Within ML-r2SCAN, triclinic Al2O2(O2) (#2) is found to have a predicted band gap Eg of 3.75 eV.